Crystal	Functional	Remark	Static dielectric constant
amorphous Si59Al41 oxide	ML-DFT (r2SCAN)	a learned potential made the glass	5.13